{"compound": "glassy TiO2-La2O3-SrO-BaO (18.6 mol% SrO, 16.3 mol% La2O3 and 12.8 mol% BaO, balance TiO2)", "method": "ML-r²SCAN+rVV10", "remark": "a learned potential made the glass", "formation energy [eV/atom]": -3.5}